The numbers that follow are not calculations or measurements: all are machine-learned estimates of what the specified method would give. Some random noise has been added.

For the binding energy (positive if they attract) (between neutral defects) of the O–Sc complex (O_C–Sc_i) in cubic C (carbon) (Fd-3m), estimated HSE06 hybrid DFT yields 7.2 eV.
For the binding energy (positive if they attract) (between neutral defects) for H on Si's site next to interstitial Fe in diamond cubic Si (Fd-3m), the estimated HSE06 hybrid DFT value is about 2.84 eV.
If estimated HSE06 hybrid DFT is used for Bi_{Ge}–Cl_{i} in germanium, the resulting binding energy (positive if they attract) (between neutral defects) is 0.20 eV.
For Cu(111) bonded to N-terminated tungsten carbide-type TaN(10-12) with 1.9e14 Ti atoms per square centimetre in between (remark: not checked against measurements), we find the estimated r2SCAN meta-GGA film-substrate work of separation (including relaxation, with the impurity remaining on the surface where it is more stable) to be 1.79 J/m2.
System: an overlayer of NiAl(110) on rock salt-type TaN(110) with 0.14 ML of N at the buried interface (remark: this method has passed no lab check, and failed one on pairs that react); functional: estimated r2SCAN+rVV10; relaxed interfacial work of separation: 2.68 J/m2.
With estimated HSE06 hybrid DFT, the complex binding energy (neutral defects, energy released on pairing) for the As_Be-Y_Be associate in wurtzite beryllium oxide is 0.8 eV.
Entry for F at a substitutional site adjacent to vanadium at a substitutional site in diamond-cubic germanium (Fd-3m): estimated HSE06 hybrid DFT E<sub>bind</sub> (neutral defects, positive if bound) = 1.94 eV.
Estimated HSE06 hybrid DFT predicts the binding energy Eb (positive = bound) for neutral pair from neutral constituents for substitutional Li adjacent to substitutional W in Si to be 2.34 eV.
Applied to Pb(001) deposited over H at 8.3 atoms per nm² on rock salt-type TaN(110) (remark: not checked against measurements), estimated r2SCAN meta-GGA gives the work of separation (relaxed separated slabs minus the joined interface, per unit area, with the impurity on its preferred side) as 0.2 J/m2.
For an extra vanadium atom on the monolayer trapped at a vacancy on the Se sublattice in 1L WSe2, estimated HSE06 hybrid DFT gives the pair dissociation energy (energy needed to split the neutral pair into isolated neutral defects) as about 2.6 eV.
The table lists the estimated HSE06 hybrid DFT complex binding energy (neutral defects, positive = bound) for a Ta_N-Ni_i pair in sinoite (Si2N2O) as 1.4 eV.
For Pd at a substitutional site next to an interstitial Li atom in Si-I, we find the estimated HSE06 hybrid DFT binding energy (positive if they attract) (between neutral defects) to be 1.6 eV.
The binding energy of the complex (> 0 is attractive) for neutral pair from neutral constituents obtained with estimated HSE06 hybrid DFT for the Mo(i)-Zr(i) complex in zinc-blende ZnSe (F-43m, no. 216) is about 1.82 eV.
Property: energy of segregation (dopant at the optimal interface site minus dopant in the semiconductor); system: Mg substituting for Si in the interfacial region of V5Si3/SiGe(001) (remark: an idealized interface); estimated r2SCAN meta-GGA value: -1.4 eV.
If you need the relaxed work of separation (impurity left on the energetically preferred surface) for the Co(0001)/Si2N2O(110) boundary decorated with a sheet density of 1.1e15 F atoms per cm² (remark: this method failed its lab check), estimated r2SCAN+rVV10 gives 1.4 J/m2.
